Output of a DFT surrogate for materials that may not exist (not simulated directly).

crystal	space group	system	theory	remark	result
Sc4NH2	Pbam, No. 55	-	ML-r2SCAN	-	modulus of rigidity 55 GPa
ZnBe2Se3	Pna2_1, No. 33	-	ML-r2SCAN	-	bulk modulus B0 73 GPa
amorphous yttrium silicon oxynitride (Si/(Y+Si) = 0.5, N/(N+O) = 0.13)	-	-	ML-HSE06	a learned potential made the glass	predicted band gap including tail states 4.8 eV
Ni4IrZn5	P4/mmm, No. 123	-	ML-r2SCAN	-	bulk modulus B0 182 GPa
Pb2Pa2O7	Fd-3m, No. 227	-	ML-r2SCAN, quasi-harmonic to first order	-	direction-averaged linear expansion coefficient αL(300 K) computed with the r2SCAN functional 8 10⁻⁶/K
a-SiO2/a-HfO2 interface with Sm–W oxide interlayer (cation ratio 50:50)	-	-	ML-r2SCAN	a learned potential made the glass; this method failed a lab check; the HfO2 is largely crystalline	shift in threshold voltage -0.30 V
HfTe2 contact to monolayer α-In2Se3 (octahedral In down)	-	-	ML-r2SCAN+rVV10 with HSE06 band edges	this method failed a lab check	electron injection barrier -0.2 eV
CaZnO2	Pmn21	Se on O's site	an ML model of the study of a defect (r2SCAN+rVV10, against HSE06's band edges, with one trapped carrier's self-interaction removed)	further charges may be stable	energy of formation of the defect with the Fermi energy at the gap centre, in the growth limit that favours it 1.6 eV
RbScTe2	P4/nbm, No. 125	substitutional Sb on the Te site	ML-HSE06	further charges may be stable	acceptor level (0/1-) above Ev 0.5 eV
CaBiZnVO6	Pnma, No. 62	-	ML-r2SCAN	-	modulus of rigidity 35 GPa
Ba2MgAg4Sc3	P-4m2, No. 115	-	ML-r2SCAN	-	free-carrier plasma frequency 2.6 eV
Mg2GeVO6	R3, No. 146	-	ML-r2SCAN+U	-	electron band mass 7 m₀
LaScGe2O7	C2	-	ML-HSE06	-	ion-clamped dielectric constant 3.4
SrBe14Zn21O37	P-1, No. 2	-	ML-r2SCAN	-	modulus of rigidity 64 GPa
SrLaPd4Ge2	P-6m2, No. 187	-	ML-r2SCAN	-	E_form -0.8 eV per atom
KBr(100) [Fm-3m]/MoSe2(0001) [P6_3/mmc] heterojunction, fit 2	-	-	ML-r2SCAN+rVV10 with HSE06 band edges	-	band offset VBM(KBr) − VBM(MoSe2) -1.4 eV